Estimated by a model fitted to DFT

cubic YZn(100)/tetragonal ZnF2(100) was studied in ML-predicted r2SCAN+rVV10 (remark: this method failed a lab check: work of separation), where its interfacial work of separation equals 2.8 J/m^2.

Within ML-predicted r2SCAN+rVV10, Fm-3m Pt(100) on P4/nmm CuMnAs(100) is found to have an interfacial work of separation of 3.97 J/m^2.

Within ML-predicted r2SCAN+rVV10, orthorhombic ZrTe5(010)/MAX-phase Ti2AlN(0001) is found to have an interfacial work of separation of 2.22 J/m^2.

Within ML-predicted r2SCAN+rVV10, orthorhombic ScGe(001)/tetragonal Ta5Si3(110) is found to have an interfacial work of separation of 3.07 J/m^2.